Neural-network predictions for possibly hypothetical materials

When the (01-15) surface of Sc4Ag2Te9 (R-3m) is calculated with ML-r2SCAN+rVV10, the work function φ is 5.25 eV. When Au₂Ni₅Mo (I4/mmm, no. 139) is calculated with ML-r2SCAN, the modulus of elasticity in shear is 69 GPa. When ML ZrNCl on a Ti₂CCl₂ electrode is calculated with ML-r2SCAN+rVV10 with HSE06 band edges (remark: this method failed a lab check), the Ec − EF at the interface is 0.27 eV. We ran ML-r2SCAN, quasi-harmonic to first order on MnNiAl (Cmcm) and found that its r²SCAN orientation-averaged coefficient of linear thermal expansion at 300 K is 12.8 ×10⁻⁶ K⁻¹. When Ti₂Ga on AlN (101̄0) is calculated with ML-r2SCAN with HSE06 band edges (remark: this method failed a lab check), the Ec − EF at the interface is 2.34 eV. We ran ML-r2SCAN on La₆Sc₄Al₃Si₂Ag₅(001) surface (P4/mmm, no. 123) and found that its work function φ is 2.63 eV. When PtY₄PS₂ (P2/m, no. 10) is calculated with ML-r2SCAN, the intraband plasma frequency is 2.87 eV. We ran ML-HSE06 with spin-orbit coupling where it matters, averaged at 300 K, over all directions on Zn₄Mg₃Ge₃Te₃S₇ (P2₁/c, no. 14) and found that its direction-averaged hole mass from HSE06 is 0.54 m_e.